{"formula": "tetragonal Pt6TaMg", "sg": "No. 123", "xc": "ML-r²SCAN", "bulk modulus divided by modulus of rigidity": 2.26}
{"formula": "orthorhombic Ra2Se3O8", "sg": "No. 33", "case": "for T = 300 K", "xc": "ML-r²SCAN", "v_median of heat-carrying phonons [km/s]": 1.49}
{"formula": "rhombohedral Al4Pt2Mg", "sg": "No. 166", "xc": "ML-r²SCAN", "position of the lowest plasmon resonance [eV]": 17.3}
{"formula": "cubic ordered Ni2Sn0.125Si0.875O4", "sg": "No. 215", "xc": "ML-r²SCAN+U", "ΔE to next CB (same spin) [eV]": 0.02}
{"formula": "monoclinic Y2Pt3S2", "sg": "No. 12", "xc": "ML-r²SCAN", "reflectivity for light of wavelength 650 nm [%]": 42.4}
{"formula": "tetragonal ordered Cd0.8Mg0.2S", "sg": "No. 82", "xc": "ML-r²SCAN", "electron polaron binding energy Ep [meV]": 24}
{"formula": "tetragonal Fe6Ni8BIr2Pd4", "sg": "No. 99", "xc": "ML-r²SCAN", "imaginary part of the dielectric constant due to interband transitions at 5 eV": 5.87}
{"formula": "monoclinic CrWOs3", "sg": "No. 12", "xc": "ML-r²SCAN", "imaginary part of the dielectric constant due to interband transitions at 1 eV": 51.4}
{"formula": "Y3Au3Bi4", "sg": "I-43d", "xc": "ML-r²SCAN shifted to the HSE06 gap with spin–orbit coupling", "ideal solar cell efficiency for a 0.5 μm thick absorber with direct absorption only [%]": 15.6}
{"formula": "FeAs4", "sg": "C2221", "case": "interstitial H, in the growth that favours it most", "xc": "ML-r²SCAN with HSE06 band edges", "remark": "further charges may be stable", "ΔEf(q = -1) with the Fermi energy at the VBM [eV]": 3.10}
{"formula": "LaMg4Si2", "sg": "Cmmm", "xc": "ML-r²SCAN", "abs. cross section per particle volume (small sphere in water, 400–700 nm) [μm²/μm³]": 13.2}
{"formula": "tetragonal BeHgS2", "sg": "No. 122", "case": "point defect H_i, at the chemical potential limit most favorable to the defect", "xc": "ML-r²SCAN with HSE06 band edges", "remark": "further charges may be stable", "ΔEf(q = -1) with the Fermi energy at the VBM [eV]": 4.21}